## Fm-3m Ag(100) on I4/mmm La2O2Te(103)
ML-r2SCAN+rVV10 with HSE06 band edges results
remark: this method failed a lab check
electron barrier: 1.42 eV

## Al(111) on top of KLaO₂(10-14)
ML-r2SCAN+rVV10 with HSE06 band edges results
remark: this method failed a lab check
electron barrier: 1.62 eV

## Pt(111) on top of ScNbO₄(010)
ML-r2SCAN+rVV10 with HSE06 band edges results
remark: this method failed a lab check
electron barrier: 1.81 eV

## Nb₃Pt(100) on top of CdP₂(100)
ML-r2SCAN+rVV10 with HSE06 band edges results
remark: this method failed a lab check
electron barrier: 0.97 eV

## P63/mmc Ti(0001) on Fm-3m TbN(100)
ML-r2SCAN+rVV10 with HSE06 band edges results
remark: this method failed a lab check; 4f levels left out
electron barrier: -0.32 eV

## P42/mnm IrO2(100) on P-3m1 SnSe2(0001)
ML-r2SCAN+rVV10 with HSE06 band edges results
remark: this method failed a lab check
electron barrier: 0.44 eV

## TiAl(001) on top of ScNbO₄(010)
ML-r2SCAN+rVV10 with HSE06 band edges results
remark: this method failed a lab check
electron barrier: 0.74 eV

## SrRuO₃(010) on top of t-HfO₂(100)
ML-r2SCAN+rVV10 with HSE06 band edges results
remark: this method failed a lab check
electron barrier: 3.19 eV

## Pm-3m ErMg(100) on F-43m AlSb(111)B
ML-r2SCAN+rVV10 with HSE06 band edges results
remark: this method failed a lab check; 4f levels left out
electron barrier: 0.86 eV

## LuS(100) on top of ZnWO₄(110)
ML-r2SCAN+rVV10 with HSE06 band edges results
remark: this method failed a lab check
electron barrier: 0.27 eV

## I41/amd YSi2(101) on P63/mmc BaAgP(10-10)
ML-r2SCAN+rVV10 with HSE06 band edges results
remark: this method failed a lab check
electron barrier: 0.59 eV

## TiC(100) on top of SrSe(100)
ML-r2SCAN+rVV10 with HSE06 band edges results
remark: this method failed a lab check
electron barrier: 1.90 eV

## Dy(10-10) on top of LaAsTe(001)
ML-r2SCAN+rVV10 with HSE06 band edges results
remark: this method failed a lab check; 4f levels left out
electron barrier: -0.13 eV

## Ag(100) on top of SrAl₄O₇(100)
ML-r2SCAN+rVV10 with HSE06 band edges results
remark: this method failed a lab check
electron barrier: 2.16 eV

## Fdd2 Y3Ge5(010) on P42/mnm TiO2(110)
ML-r2SCAN+rVV10 with HSE06 band edges results
remark: this method failed a lab check
electron barrier: 0.41 eV

## Al(100) on top of Li₂ZrF₆(10-10)
ML-r2SCAN+rVV10 with HSE06 band edges results
remark: this method failed a lab check
electron barrier: 2.14 eV

## LiGa(111) on top of LuNbO₄(110)
ML-r2SCAN+rVV10 with HSE06 band edges results
remark: this method failed a lab check
electron barrier: 0.99 eV

## Fm-3m TiN(100) on Pna21 ZnSiN2(010)
ML-r2SCAN+rVV10 with HSE06 band edges results
remark: this method failed a lab check
electron barrier: 2.16 eV

## NbAs(001) on top of NaTmS₂(0001)
ML-r2SCAN+rVV10 with HSE06 band edges results
remark: this method failed a lab check; 4f levels left out
electron barrier: 0.77 eV

## InTe(100) on top of BaTe(100)
ML-r2SCAN+rVV10 with HSE06 band edges results
remark: this method failed a lab check
electron barrier: 1.08 eV

## Pm-3n Nb3Pt(110) on P3m1 CuScS2(11-20)
ML-r2SCAN+rVV10 with HSE06 band edges results
remark: this method failed a lab check
electron barrier: 0.57 eV

## Pm-3m RuAl(111) on R-3 ZnSnF6(01-12)
ML-r2SCAN+rVV10 with HSE06 band edges results
remark: this method failed a lab check
electron barrier: 0.28 eV

## LaCd(100) on top of CdTe(110)
ML-r2SCAN+rVV10 with HSE06 band edges results
remark: this method failed a lab check
electron barrier: 0.06 eV

## Ta₂N(0001) on top of NaAlF₄(010)
ML-r2SCAN+rVV10 with HSE06 band edges results
remark: this method failed a lab check
electron barrier: 2.34 eV

## NdZn(100) on top of InSe(0001) [P-6m2]
ML-r2SCAN+rVV10 with HSE06 band edges results
remark: this method failed a lab check; 4f levels left out
electron barrier: 0.65 eV

## Fd-3m YRh2(100) on C2/m Al2O3(100)
ML-r2SCAN+rVV10 with HSE06 band edges results
remark: this method failed a lab check
electron barrier: 1.91 eV

## RhSi(100) on top of InGaSb₂(001) [zincblende (100)]
ML-r2SCAN+rVV10 with HSE06 band edges results
remark: this method failed a lab check
electron barrier: 0.12 eV

## Fm-3m Cu(111) on Pnma CaSc2O4(001)
ML-r2SCAN+rVV10 with HSE06 band edges results
remark: this method failed a lab check
electron barrier: 1.83 eV

## P-3m1 TiSe2(0001) on P-3m1 MgAl2C2(0001)
ML-r2SCAN+rVV10 with HSE06 band edges results
remark: this method failed a lab check
electron barrier: 2.36 eV

## Pt(100) on top of BaTe(100)
ML-r2SCAN+rVV10 with HSE06 band edges results
remark: this method failed a lab check
electron barrier: 0.62 eV

## Nb₅N₆(0001) on top of PtS₂(0001)
ML-r2SCAN+rVV10 with HSE06 band edges results
remark: this method failed a lab check
electron barrier: 0.47 eV

## NbPd₃(001) on top of AgAlSe₂(101)
ML-r2SCAN+rVV10 with HSE06 band edges results
remark: this method failed a lab check
electron barrier: 0.79 eV